{"formula": "LaMgIn3", "sg": "I4mm", "xc": "ML-r²SCAN", "ωp [eV]": 3.48}
{"formula": "CaYAu2Ga4", "sg": "Amm2, #38", "xc": "ML-r²SCAN", "ωp [eV]": 3.74}